Surrogate-model predictions

beta-SiC, Sc substitutional on Si neighboring an O substitutional on C; estimated HSE06 hybrid DFT; binding energy Eb (energy cost of separating the pair) for neutral defects 3.89 eV
orthorhombic HfO2 [Pca21], Sc substitutional on Hf neighboring a Re substitutional on Hf; estimated HSE06 hybrid DFT; binding energy Eb (energy cost of separating the pair) for Re_Hf⁻⁴ + Sc_Hf⁻¹ → (Re_Hf-Sc_Hf)⁻⁵ -0.45 eV
Si-I, interstitial Li neighboring a substitutional Ag atom; surrogate HSE06 hybrid DFT; binding energy Eb (energy cost of separating the pair) for Ag_Si⁻² + Li_i⁺¹ + e⁻ → (Ag_Si-Li_i)⁻² 1.22 eV
bixbyite In2O3, interstitial Cl neighboring an In vacancy defect; ML-HSE06 hybrid DFT; binding energy Eb (energy cost of separating the pair) for neutral defects 2.35 eV